Estimated by a model fitted to DFT

When ZrS(001) [P4/nmm] on Mo₅Ge₃(110) [I4/mcm] is calculated with surrogate r2SCAN+rVV10, the work of interfacial separation is 1.92 J/m^2.

We ran surrogate r2SCAN+rVV10 on Ta₂B(001) [I4/mcm] on NdScO₃(101) [Pnma] (remark: this method failed a lab check: work of separation) and found that its work of interfacial separation is 2.25 J/m^2.

When Cu₃TaTe₄(100) [P4̄3m] on Li₂S(110) [Fm3̄m] is calculated with surrogate r2SCAN+rVV10, the work of interfacial separation is 0.53 J/m^2.

When MoC(101̄1) [P6̄m2] on TiO₂(100) [P4₂/mnm] is calculated with surrogate r2SCAN+rVV10 (remark: this method failed a lab check: work of separation), the work of interfacial separation is 1.67 J/m^2.

When HfO₂(001) [P4₂/nmc] on ZnAl₂O₄(100) [Fd3̄m] is calculated with surrogate r2SCAN+rVV10, the work of interfacial separation is 2.93 J/m^2.

When PtTe₂(0001) [P3̄m1] on Na₂O(111) [Fm3̄m] is calculated with surrogate r2SCAN+rVV10 (remark: this method failed a lab check: work of separation), the work of interfacial separation is 0.42 J/m^2.

When Fm-3m Ac(100) on P63/mmc Cr2AlC(0001) is calculated with surrogate r2SCAN+rVV10, the work of interfacial separation is 2.7 J/m^2.

When the PbWO₄(101)–Al(111) interface is calculated with surrogate r2SCAN+rVV10 (remark: this method failed a lab check: a work of adhesion's change between two substrates), the work of separation (WoS) is 0.72 J/m^2.

When Ir(111) [Fm3̄m] on AlTaO₄(010) [Pbcn] is calculated with surrogate r2SCAN+rVV10 (remark: this method failed a lab check: work of separation), the work of interfacial separation is 1.42 J/m^2.

We ran surrogate r2SCAN+rVV10 on YSi₂(101̄0) [P6/mmm] on Y₂C₃(110) [I4̄3d] and found that its work of interfacial separation is 2 J/m^2.

We ran surrogate r2SCAN+rVV10 on ScSb(100) [Fm3̄m] on Fe₄N(100) [Pm3̄m] and found that its work of interfacial separation is 2.64 J/m^2.

When CaS(100) [Fm3̄m] on SnSe₂(0001) [P3̄m1] is calculated with surrogate r2SCAN+rVV10, the work of interfacial separation is 0.34 J/m^2.